Machine-learning estimates, not calculations

Task: estimate the estimated r2SCAN+rVV10 result for Fm-3m DyH2(110) on R-3m KNdS2(10-14) (remark: this method failed a lab check: work of separation).
Answer: W_sep 0.77 J/m2

Task: estimate the estimated r2SCAN+rVV10 result for a hexagonal Nd (0001)/rhombohedral RbLuSe2 (10-14) stack (remark: this method failed a lab check: work of separation).
Answer: W_sep 0.89 J/m2

Q: What does estimated r2SCAN+rVV10 give for a Td-WTe2 (001)/cubic V3Sn (111) stack?
A: The W_sep is 1.85 J/m2.

Task: estimate the estimated r2SCAN+rVV10 result for a monoclinic CoGe (100)/fcc Cu (100) stack.
Answer: W_sep 3.03 J/m2

Task: estimate the estimated r2SCAN+rVV10 result for a fcc Co (111)/tetragonal CoGa3 (111) stack.
Answer: W_sep 3.16 J/m2

Q: What does estimated r2SCAN+rVV10 give for a cubic LaN (100)/tetragonal BaTe3 (001) stack?
A: The W_sep is 0.77 J/m2.

Task: estimate the estimated r2SCAN+rVV10 result for a cubic ZrMo2 (110)/hexagonal Hf5Ge3 (10-10) stack.
Answer: W_sep 5.4 J/m2

Q: What does estimated r2SCAN+rVV10 give for Ag (111) on top of Mo-terminated cubic perovskite-type SrMoO3 (001) (remark: this method has passed no lab check, and failed one on pairs that react)?
A: The W_sep is 1.33 J/m2.

Task: estimate the estimated r2SCAN+rVV10 result for a cubic ZrRh3 (111)/trigonal BaMg2Sb2 (10-11) stack (remark: this method failed a lab check: work of separation).
Answer: W_sep 1.91 J/m2

Q: What does estimated r2SCAN+rVV10 give for a tetragonal YSi2 (103)/bcc Ta (100) stack?
A: The W_sep is 3.87 J/m2.

Q: What does estimated r2SCAN+rVV10 give for a cubic RuAl (100)/MAX-phase V2GaC (0001) stack?
A: The W_sep is 6.1 J/m2.

Q: What does estimated r2SCAN+rVV10 give for P4/mmm FePd(001) on I4/mcm CuAl2(211)?
A: The W_sep is 3.57 J/m2.

Q: What does estimated r2SCAN+rVV10 give for Fm-3m Pt(100) on I-4 Cu2ZnSnS4(100) (remark: this method failed a lab check: work of separation)?
A: The W_sep is 2.55 J/m2.

Task: estimate the estimated r2SCAN+rVV10 result for a hexagonal Hf (10-10)/hexagonal Re (10-10) stack.
Answer: W_sep 5.3 J/m2

Task: estimate the estimated r2SCAN+rVV10 result for P63/mmc Tc(0001) on P6/mmm NdGa2(10-11).
Answer: W_sep 3.38 J/m2

Task: estimate the estimated r2SCAN+rVV10 result for a rhombohedral ZnTiO3 (0001)/rhombohedral MoS2 (0001) stack.
Answer: W_sep 0.62 J/m2

Task: estimate the estimated r2SCAN+rVV10 result for a pyrite-type PdAs2 (110)/cubic RbBr (110) stack (remark: this method failed a lab check: work of separation).
Answer: W_sep 0.35 J/m2

Q: What does estimated r2SCAN+rVV10 give for a hexagonal Ni3N (0001)/trigonal CaMg2N2 (0001) stack (remark: this method failed a lab check: work of separation)?
A: The W_sep is 1.76 J/m2.

Q: What does estimated r2SCAN+rVV10 give for a cubic HoTl (111)/L12 NbRh3 (111) stack?
A: The W_sep is 3.49 J/m2.

Q: What does estimated r2SCAN+rVV10 give for P42/mnm MoO2(001) on P63mc CdS(11-20) (remark: this method failed a lab check: work of separation)?
A: The W_sep is 1 J/m2.

Q: What does estimated r2SCAN+rVV10 give for a tetragonal Si3Ge (110) [diamond structure (100)]/tetragonal InGaP2 (112) [zincblende (110)] stack?
A: The W_sep is 1.53 J/m2.

Task: estimate the estimated r2SCAN+rVV10 result for a fcc Ag (111)/tetragonal Nb5Si3 (101) stack.
Answer: W_sep 2.45 J/m2

Task: estimate the estimated r2SCAN+rVV10 result for Fm-3m Ca(100) on Pnnm NiSb2(010).
Answer: W_sep 2.47 J/m2

Q: What does estimated r2SCAN+rVV10 give for a C15 MgCu2 (100)/tetragonal Ir3Si (110) stack?
A: The W_sep is 3.99 J/m2.

Q: What does estimated r2SCAN+rVV10 give for an orthorhombic BaB2Se6 (001)/cubic GaP (110) stack?
A: The W_sep is 0.27 J/m2.

Q: What does estimated r2SCAN+rVV10 give for an orthorhombic NiSi (001)/orthorhombic Pd3Te2 (110) stack?
A: The W_sep is 2.52 J/m2.

Task: estimate the estimated r2SCAN+rVV10 result for F-43m CdS(110) on R-3c Al2O3(0001).
Answer: W_sep 1 J/m2

Task: estimate the estimated r2SCAN+rVV10 result for P63/mmc Mg(0001) on P4/nbm BaAl2Te4(100) (remark: this method failed a lab check: work of separation).
Answer: W_sep 0.26 J/m2

Task: estimate the estimated r2SCAN+rVV10 result for an orthorhombic ScGe (111)/rhombohedral Ti5Al2C3 (0001) stack.
Answer: W_sep 3.29 J/m2

Q: What does estimated r2SCAN+rVV10 give for a rhombohedral KYS2 (0001)/rhombohedral NaErS2 (0001) stack?
A: The W_sep is 1.38 J/m2.

Q: What does estimated r2SCAN+rVV10 give for a cubic SrMg (111)/fcc Pt (111) stack?
A: The W_sep is 3.56 J/m2.

Q: What does estimated r2SCAN+rVV10 give for a cubic TaC (100)/orthorhombic CsCuO (100) stack (remark: this method failed a lab check: work of separation)?
A: The W_sep is 1.05 J/m2.